Wherever a method is named below, the value is a machine-learned estimate of what it would give, not a calculation or measurement. Some random noise has been added.

Next is the Ca–vacancy complex (Ca$_{N}$–V$_{Si}$) in sinoite (Si$_{2}$N$_{2}$O), where ML-estimated HSE06 hybrid DFT puts the pairing energy for neutral pair from neutral constituents (positive means attraction) at 7.44 eV.
ML-estimated r2SCAN meta-GGA bulk-to-interface segregation energy for a single Mg atom replacing Si at the interface of Pt3Ga (relaxed from COD 1523390) on silicon(001) (remark: an idealized interface): -3.41 eV.
The short answer is that the ML-estimated HSE06 hybrid DFT binding energy (energy released on pairing) for neutral pair from neutral constituents for the Mo_i–Bi_O complex in sinoite (disilicon dinitride oxide) is about 4.1 eV.
Entry for one Zn atom in place of a host Si atom where Y0.9Hf0.1O1.55 meets SiGe3(001) (remark: an idealized interface; a learned potential made the glass): ML-estimated r2SCAN meta-GGA interface segregation energy = -0.8 eV.
